Crystal  Space group  Functional  Reflectance (550 nm) [%]
Sc2MgTaN  P4/mmm  ML-r2SCAN  49.4